Estimated by a model fitted to DFT

[ML-HSE06] cuprite (copper(I) oxide), complex formed by an O-site vacancy and In replacing Cu (V_O–In_Cu): binding energy (positive if they attract) (between neutral defects) = 0.42 eV
[ML-predicted HSE06] A-type lanthana, complex formed by Zn replacing La and Ge replacing La (Zn_La–Ge_La): binding energy (positive if they attract) (Ge_La(+1) + Zn_La(-1) → Ge_La–Zn_La(0)) = 0.52 eV
[ML-estimated HSE06] 4H-silicon carbide, complex formed by interstitial Ni and Ti replacing Si (Ni_i–Ti_Si): binding energy (positive if they attract) (Ti_Si(0) + Ni_i(0) → Ti_Si–Ni_i(0)) = 0.55 eV
[ML-estimated HSE06] wurtzite aluminum nitride in P63mc, complex formed by interstitial Ni and In replacing Al (Ni_i–In_Al): binding energy (positive if they attract) (Fermi level at the valence band's top) = 0.04 eV
[surrogate HSE06] HfZrO4 (HZO) in Pc, complex formed by Si replacing O and F replacing O (Si_O–F_O), long-range-ordered alloy: binding energy (positive if they attract) (F_O(-1) + Si_O(-2) → F_O–Si_O(-3)) = 0.51 eV
[ML-estimated HSE06] monoclinic gallium(III) oxide, complex formed by a Ga-site vacancy and C replacing O (V_Ga–C_O): binding energy (positive if they attract) (between neutral defects) = 5.95 eV
[ML-estimated HSE06] diamond cubic silicon, complex formed by interstitial vanadium and Pd at a substitutional site: binding energy (positive if they attract) (between neutral defects) = 1.6 eV
[ML-HSE06] germanium-I, complex formed by interstitial F and B at a substitutional site (F_i–B_Ge): binding energy (positive if they attract) (Fermi level at the conduction band's bottom) = -0.2 eV
[ML-HSE06] m-zirconium dioxide, complex formed by interstitial Ni and P replacing O (Ni_i–P_O): binding energy (positive if they attract) (P_O(+5) + Ni_i(+3) → P_O–Ni_i(+8)) = -1.3 eV
[estimated HSE06] alpha-quartz silicon dioxide in P3221, complex formed by interstitial F and Cd replacing Si (F_i–Cd_Si): binding energy (positive if they attract) (Cd_Si(0) + F_i(0) → Cd_Si–F_i(0)) = 1.42 eV
[ML-HSE06] monoclinic hafnia, complex formed by a native O interstitial and Si replacing O (O_i–Si_O): binding energy (positive if they attract) (Si_O(+4) + O_i(-2) → Si_O–O_i(+2)) = 4.78 eV
[estimated HSE06] MgO in Fm-3m, N on O's site next to Re on Mg's site: binding energy (positive if they attract) (between neutral defects) = 3.83 eV